Output of a DFT surrogate for known or invented materials (not calculations):

La2ZnAg3 (space group P4/mmm); ML-DFT-r2SCAN; elastic constant (C66) 22.9 GPa
MgInO(PO4) (space group P-1); ML-DFT-r2SCAN; elastic constant (C66) 56.1 GPa